Approximate values: calculated results with some random noise added.

With the approximate hybrid DFT (HSE06) functional, the energy at the Si site in the second atomic layer of Si0.5Ge0.5 relative to the main interface site for Ga in place of Ge or Si at the interface of Si0.5Ge0.5 on Si(111) (1.95×10¹⁴ per cm²) (remark: the alloy is an ordered stand-in) works out to about 0.03 eV.
System: Zn incorporated on Ge or Si sites at the boundary between the Si0.5Ge0.5 layer and the underlying Si(110) (areal density 1.19 × 10¹⁴ cm⁻²) (remark: the alloy is an ordered stand-in); functional: approximate DFT (r2SCAN); solute energy relative to the main interface site (Si site, third atomic layer on the Si side): about 0.38 eV.
In the case of B_Ga or B_In at the In0.5Ga0.5As/InP(001) interface (areal density 1.43 × 10¹⁴ cm⁻²), the site energy when replacing gallium in the interior of In0.5Ga0.5As, with the main interface site taken as zero from approximate hybrid DFT (HSE06) is about 0.17 eV.
In the case of interstitial hydrogen at the interface of Si0.75Ge0.25 grown on (110)-oriented silicon (areal density 1.19 × 10¹⁴ cm⁻²) (remark: the alloy is an ordered stand-in), the interstitial energy in the Si0.75Ge0.25 interior with respect to the main interface site from approximate hybrid DFT (HSE06) is about 0.0 eV.
What does approximate hybrid DFT (HSE06) give for the energy at the Ge site in the second atomic layer of Si0.5Ge0.5 relative to the main interface site of substitutional Sb on Ge or Si sites at the Si0.5Ge0.5/Ge(001) interface (areal density 1.55 × 10¹⁴ cm⁻²) (remark: the alloy is an ordered stand-in)? -0.04 eV.
Entry for the Si/Si0.75Ge0.25(001) heterostructure with Bi replacing an interfacial Ge or Si atom (areal density 1.66 × 10¹⁴ cm⁻²) (remark: the alloy is an ordered stand-in): approximate hybrid DFT (HSE06) energy at the Ge site in the second atomic layer of Si0.75Ge0.25 relative to the main interface site = 0.02 eV.
We report the approximate hybrid DFT (HSE06) relative energy (substituting for Ga in atomic layer 3 of GaAs, vs. main interface site) for Si in place of Al or Ga at the interface of Al0.25Ga0.75As on GaAs(001) (1.56×10¹⁴ per cm²) as 0.01 eV.
Note on Ga incorporated on Ge or Si sites at the boundary between the Si0.75Ge0.25 layer and the underlying Si(110) (areal density 1.19 × 10¹⁴ cm⁻²) (remark: the alloy is an ordered stand-in): energy on the substitutional site in the fifth atomic layer of Si relative to the main interface site with approximate DFT (r2SCAN) is 0.05 eV.
Approximate hybrid DFT (HSE06) site energy when replacing gallium in the interior of In0.5Ga0.5As, with the main interface site taken as zero for Mn replacing Al, Ga or In at the interface of In0.5Al0.5As grown on (001) In0.5Ga0.5As (areal density 1.44 × 10¹⁴ cm⁻²): about -0.03 eV.
Q: What is the approximate DFT (r2SCAN) energy for Si-site substitution in the second atomic layer of Si with respect to the main interfacial site for In incorporated on Ge or Si sites at the boundary between the Ge layer and the underlying Si(001) (areal density 1.69 × 10¹⁴ cm⁻²)? A: about 0.44 eV.
The approximate DFT (r2SCAN) result for the site energy when replacing silicon in the interior of Si0.75Ge0.25, with the main interface site taken as zero of Se in place of Ge or Si at the interface of Si on Si0.75Ge0.25(001) (1.66×10¹⁴ per cm²) (remark: the alloy is an ordered stand-in) is 0.12 eV.
In approximate DFT (r2SCAN), the solute energy relative to the main interface site (Si site, third atomic layer on the Si side) associated with Be incorporated on Ge or Si sites at the boundary between the Si0.75Ge0.25 layer and the underlying Si(110) (areal density 1.19 × 10¹⁴ cm⁻²) (remark: the alloy is an ordered stand-in) is 0.3 eV.
This section concerns Sn incorporated on Ge or Si sites at the boundary between the Si0.5Ge0.5 layer and the underlying Si(001) (areal density 1.69 × 10¹⁴ cm⁻²) (remark: the alloy is an ordered stand-in), whose energy at the Ge site in the second atomic layer of Si0.5Ge0.5 relative to the main interface site in approximate DFT (r2SCAN) is about 0.0 eV.
We report the approximate hybrid DFT (HSE06) site energy when replacing nitrogen in the interior of GaN, with the main interface site taken as zero for O replacing N at the interface between In0.25Ga0.75N and the GaN(0001) substrate (areal density 2.85 × 10¹⁴ cm⁻²) as 0.47 eV.
